Task: estimate the ML-r2SCAN+rVV10 result for amorphous Si68N32 oxide (remark: a learned potential made the glass).
Answer: modulus of elasticity 65 GPa

Task: estimate the ML-r²SCAN result for amorphous W47Ga48Ca5 (remark: a learned potential made the glass; the modulus is about 15% above a fully relaxed glass's).
Answer: modulus of elasticity 130 GPa

Q: What does ML-r2SCAN+rVV10 give for amorphous Zn0.38Ga0.3Al0.23In0.09O1.31 (remark: a learned potential made the glass)?
A: The modulus of elasticity is 106 GPa.

Q: What does ML-r2SCAN+rVV10 give for amorphous carbon-hydrogen (80 at.% C and 20 at.% H, mass density 2.195 g cm⁻³) (remark: a learned potential made the glass)?
A: The modulus of elasticity is 245 GPa.

Q: What does ML-r2SCAN+rVV10 give for amorphous HfScOxNy (Hf:Sc = 72:28, O:N = 77:23) (remark: a learned potential made the glass)?
A: The modulus of elasticity is 154 GPa.

Task: estimate the ML-r2SCAN+rVV10 result for amorphous Sb15Ge22Se63 (remark: a learned potential made the glass).
Answer: modulus of elasticity 17.3 GPa

Task: estimate the ML-r2SCAN+rVV10 result for amorphous Hf0.59Zr0.32Si0.09O2 (remark: a learned potential made the glass).
Answer: modulus of elasticity 139 GPa

Task: estimate the ML-r2SCAN+rVV10 result for amorphous Ge9S23Te68 (remark: a learned potential made the glass).
Answer: modulus of elasticity 18.4 GPa

Q: What does ML-r2SCAN+rVV10 give for amorphous Se26Te54W20 (remark: a learned potential made the glass)?
A: The modulus of elasticity is 24.6 GPa.

Task: estimate the ML-r2SCAN+rVV10 result for amorphous Hf75Y13Bi12 oxide (remark: a learned potential made the glass).
Answer: modulus of elasticity 129 GPa

Task: estimate the ML-r²SCAN result for amorphous Co62Al29Ta9 (remark: a learned potential made the glass; the modulus is about 15% above a fully relaxed glass's).
Answer: modulus of elasticity 161 GPa

Task: estimate the ML-r2SCAN+rVV10 result for amorphous SiBOxNy (Si:B = 63:37, O:N = 64:36) (remark: a learned potential made the glass).
Answer: modulus of elasticity 95 GPa

Task: estimate the ML-r2SCAN+rVV10 result for amorphous Si54B30Zr16 oxynitride with 12% N (remark: a learned potential made the glass).
Answer: modulus of elasticity 68 GPa

Task: estimate the ML-r²SCAN result for amorphous Co41Ge59 (remark: a learned potential made the glass; the modulus is about 15% above a fully relaxed glass's).
Answer: modulus of elasticity 99 GPa

Q: What does ML-r2SCAN+rVV10 give for amorphous As19S5Se60Te16 (remark: a learned potential made the glass)?
A: The modulus of elasticity is 14.6 GPa.

Q: What does ML-r²SCAN give for amorphous B33Co44Fe23 (remark: a learned potential made the glass; the modulus is about 15% above a fully relaxed glass's)?
A: The modulus of elasticity is 211 GPa.